Estimates from a network trained on simulations for materials that may not exist:

ML-r2SCAN+rVV10 with HSE06 band edges run on CuZn(110) on Li2O(111) (antifluorite structure) finished: n-type SBH = 5.25 eV
ML-r²SCAN run on Mg2HgCd2Se5 in C2, (20-1)-oriented surface finished: ionization energy = 6.13 eV
ML-r2SCAN+rVV10 run on monoclinic InGa3N4(010) [wurtzite (11-20)]/tetragonal AgIn5Se8(001) stack (remark: this method failed a lab check) finished: separation work = 0.67 J/m²
ML-r2SCAN+U run on Mg2SbO4 in I41/amd (remark: without LO-TO splitting) finished: maximum zone-center phonon frequency (no LO-TO splitting) = 680 cm⁻¹
ML-HSE06 run on Mn3Cr3Te2O16 in P1 finished: predicted E_gap = 1.83 eV
ML-r2SCAN+rVV10 run on CuAl3PN5 in P-42_1m, (103)-oriented surface finished: ionization energy = 4.46 eV
ML-r2SCAN+U+rVV10 and HSE06 run on Ni3(AsO4)2·8H2O in C2/m finished: static dielectric constant κ = 5.72
ML-r2SCANh run on YbBi2O4Cl in P-1 finished: formation enthalpy = -2.08 eV atom⁻¹
ML-r2SCAN+rVV10 run on cubic LaAlO3(110)/tetragonal NbBO4(110) stack, coincidence cell 2 (remark: this method failed a lab check) finished: separation work = 2.03 J/m²
ML-r²SCAN run on RhNi3 in Pm-3m, Rh and Ni on each other's sites, charge: 0 finished: formation energy of a pair of neighbouring anti-site defects = 0.10 eV
ML-r2SCAN+rVV10 run on melt-quenched amorphous Te0.82S0.15Ag0.03 (remark: a learned potential made the glass) finished: modulus of elasticity in tension = 20.0 GPa
ML-r²SCAN run on Mg2Sn2AsP3 in C2, temperature: 300 finished: κ_L (avg., isotopically pure, 300 K, r2SCAN-BTE) = 15.9 W/m·K
ML-HSE06 with spin–orbit coupling run on In0.8125Al0.1875Sb/In0.6875Ga0.3125Sb on In0.625Ga0.375Sb(001) (remark: this method failed a lab check) finished: ΔE_c (In0.6875Ga0.3125Sb relative to In0.8125Al0.1875Sb) = -0.28 eV
ML-r2SCAN+rVV10 with HSE06 band edges run on cubic BaSnO3(100) with a cubic Cs2ZrCl6(110) overlayer finished: ΔE_v (Cs2ZrCl6 relative to BaSnO3) = -1.31 eV
ML-r²SCAN run on PbEr2O2 in I4/mmm finished: modulus of rigidity = 35.1 GPa
ML-r2SCAN+rVV10 with HSE06 band edges run on I4/mmm TiAl3(001) on R-3m LaCuO2(01-12) (remark: this method failed a lab check) finished: n-type SBH = 1.10 eV